Source of all values: a machine-learned model estimating the named method's output, not calculations or measurements. Some random noise has been added.

What does ML-r2SCAN give for the segregation energy (minimum dopant energy over interface sites minus its energy within the semiconductor) of the Ge_Si substitutional defect at the Si(001) face beneath a layer of NbN (rock salt) (remark: an idealized interface)? -0.04 eV.
For the Sb_Si substitutional defect at the Si(001) face beneath a layer of TaC (rock salt) (remark: an idealized interface), the ML-r2SCAN energy of segregation (dopant at the optimal interface site minus dopant in the semiconductor) is -1.0 eV.
When the first-neighbour pair formed by substitutional H on the O site and substitutional Zn on the Zr site in zircon, ZrSiO4 is treated with ML-HSE06, the association energy (energy released on pairing, with all species neutral) is about 2.4 eV.
For the NiAl(110)-on-MnP-type NiSi(111) interface carrying an amount of B equivalent to 1/4 ML (remark: not checked against measurements), the relaxed interfacial work of separation expected from ML-r2SCAN is about 2.41 J/m2.
The ML-HSE06 binding energy (separated minus paired, all defects neutral) for a substitutional Y atom and Cr occupying one Si site in adjacent positions in the silicon lattice is about 2.85 eV.
Next is the nearest-neighbour pair of vanadium substituting for In and Sc at an interstitial site in crystalline InGaZnO4, with Ga and Zn ordered in rows (remark: all defects neutral), where ML-HSE06 puts the pairwise binding energy at 0.4 eV.
In the ML-r2SCAN+rVV10 description of Ru(0001) on CdF2(111) (fluorite structure) with an amount of S equivalent to 0.15 ML between them (remark: this method failed a lab check: a work of adhesion's change between two substrates), the interfacial work of separation is 0.9 J/m².
If you need the binding energy (separated minus paired, all defects neutral) for Si substituting for O with an interstitial O atom as its nearest neighbour in HfO2 (P21/c), ML-HSE06 gives 4.49 eV.
For the pairwise binding energy for Zn on a host lattice site immediately neighbouring Al at an interstitial site in Ge (Fd-3m) (remark: all defects neutral), the ML-HSE06 value is 2.3 eV.
The ML-r2SCAN prediction for the relaxed work of separation of CuPd(110) on X1 oxyorthosilicate-type La2SiO5(-101) with 8.3e14 F atoms per square centimetre where the two meet (remark: not checked against measurements) is about 1.2 J/m2.
For an extra Zn atom between lattice sites next to one Si atom in place of a host Ga atom in GaSb, ML-HSE06 gives the neutral-state binding energy as about 0.37 eV.
